Q: What does ML-HSE06 give for Ga3SiSn3GeRu4 (Pmm2, orthorhombic)?
A: The predicted bandgap energy is 0.00 eV.

Q: What does ML-DD-RSH-CAM give for GaNbO3 (C2/m, monoclinic)?
A: The predicted bandgap energy is 2.46 eV.

Q: What does ML-G0W0 with spin-orbit coupling give for AgSbSO2F6 (P21/c, monoclinic)?
A: The predicted bandgap energy is 6.01 eV.

Q: What does ML-G0W0 with spin-orbit coupling give for V3Ag6B2O11 (R-3c, rhombohedral)?
A: The predicted bandgap energy is 0.97 eV.